Surrogate-model predictions

| Crystal | Method | Remark | Work of separation (WoS) [J/m^2] |
|---|---|---|---|
| Tc(0001) (P6$_{3}$/mmc)/TbAsO$_{4}$(100) (I4$_{1}$/amd) stack | ML-predicted r²SCAN+rVV10 | this method failed a lab check: work of separation | 1.18 |
| Ru(0001) (P6$_{3}$/mmc)/InGaP$_{2}$(001) (P$\bar{4}$m2) [zincblende (100)] stack | ML-predicted r²SCAN+rVV10 | this method failed a lab check: work of separation | 3.04 |